crystal	symmetry	theory	ε$_{s}$
ordered Sr$_{0.6}$Ca$_{0.4}$O	P4/nmm	ML-r2SCANh	19.0